Calculated results with some random noise added

Calculations on the Li interstitial in charge state +1 in Ga2O3 (C2/m) (β-phase) with approximate r2SCAN yield a migration barrier (along [0 1 0]) of 0.5 eV.